Estimated by a model fitted to DFT

Q: What does ML-HSE give for the (Li_Hf + H_i) complex in monoclinic hafnium oxide [P21/c]?
A: The binding energy (positive if they attract) (Fermi level at mid-gap) is 1.64 eV.